Values estimated by a neural network for possibly hypothetical materials (not calculations):

When Al2BFe2Gd in P4/mmm is calculated with ML-r²SCAN, the magnitude of the spin polarization at the Fermi level is 3.0 %.
We ran ML-r²SCAN on HgO8PuV2 in C2/m and found that its electron-polaron binding energy Eb is 223 meV.